Approximate values: calculated results with some random noise added.

The approximate DFT-HSE06 prediction for the bulk-to-interface segregation energy ΔE_seg (GaN bulk reference) of Si in place of Al or Ga at the interface of Al0.25Ga0.75N on GaN(0001) (2.85×10¹⁴ per cm²) is 0.1 eV.
In approximate DFT-r2SCAN, the bulk-to-interface segregation energy ΔE_seg (Si0.5Ge0.5 bulk reference) associated with Bi in place of Ge or Si at the interface of Si0.5Ge0.5 on Si(110) (1.19×10¹⁴ per cm²) (remark: the alloy is an ordered stand-in) is about 0.06 eV.
We report the approximate DFT-r2SCAN interface segregation energy E_seg with respect to bulk Si for F_i at the Si0.75Ge0.25/Si(110) heterointerface (0.6×10¹⁴ cm⁻²) (remark: the alloy is an ordered stand-in) as about -0.09 eV.
For Li as an interstitial at the interface of Ge on Si(001) (0.84×10¹⁴ per cm²), we find the approximate DFT-r2SCAN interface segregation energy E_seg with respect to bulk Ge to be -0.2 eV.
For a system consisting of S substituting for Ge or Si at the interface between Si0.5Ge0.5 and the Ge(001) substrate (0.78×10¹⁴ cm⁻²) (remark: the alloy is an ordered stand-in), the approximate DFT-r2SCAN interface segregation energy E_seg with respect to bulk Ge is about -0.17 eV.
In approximate DFT-HSE06, the bulk-to-interface segregation energy ΔE_seg (GaAs bulk reference) associated with P in place of As at the interface of AlAs on GaAs(001) (1.56×10¹⁴ per cm²) is -0.1 eV.
The approximate DFT-r2SCAN prediction for the interface segregation energy E_seg with respect to bulk Ge of Cu as an interstitial at the interface of Ge on Si(111) (1.95×10¹⁴ per cm²) (remark: another sort of site lies lower) is -0.58 eV.
The bulk-to-interface segregation energy ΔE_seg (InP bulk reference) that approximate DFT-HSE06 assigns to sulfur substituted for arsenic or phosphorus at the interface between In0.5Ga0.5As and the InP(001) substrate (1.43×10¹⁴ cm⁻²) is about 0.00 eV.
We report the approximate DFT-r2SCAN bulk-to-interface segregation energy ΔE_seg (GaAs bulk reference) for the copper interstitial at the interface between In0.5Ga0.5P and the GaAs(001) substrate (0.78×10¹⁴ cm⁻²) as -0.25 eV.
The approximate DFT-HSE06 functional places the bulk-to-interface segregation energy ΔE_seg (GaAs bulk reference) for the copper interstitial at the interface between Al0.5Ga0.5As and the GaAs(001) substrate (1.56×10¹⁴ cm⁻²) at -0.17 eV.
If approximate DFT-r2SCAN is used for B_Ge or B_Si at the Si0.5Ge0.5/Si(110) interface (0.6×10¹⁴ cm⁻²) (remark: the alloy is an ordered stand-in), the resulting interface segregation energy E_seg with respect to bulk Si is -0.2 eV.
Approximate DFT-HSE06 interface segregation energy E_seg with respect to bulk Si for F_i at the Si0.5Ge0.5/Si(111) heterointerface (1.95×10¹⁴ cm⁻²) (remark: the alloy is an ordered stand-in): -0.02 eV.
If approximate DFT-r2SCAN is used for beryllium substituted for gallium or indium at the interface between In0.25Ga0.75As and the GaAs(001) substrate (0.78×10¹⁴ cm⁻²), the resulting bulk-to-interface segregation energy ΔE_seg (GaAs bulk reference) is -0.05 eV.
For F_i at the Ge/Si(111) heterointerface (1.95×10¹⁴ cm⁻²) (remark: another sort of site lies lower), we find the approximate DFT-HSE06 interface segregation energy E_seg with respect to bulk Si to be about 0.1 eV.
We consider nitrogen substituted for arsenic or phosphorus at the interface between In0.5Al0.5As and the InP(001) substrate (1.43×10¹⁴ cm⁻²), for which the approximate DFT-r2SCAN bulk-to-interface segregation energy ΔE_seg (InP bulk reference) is about -0.30 eV.
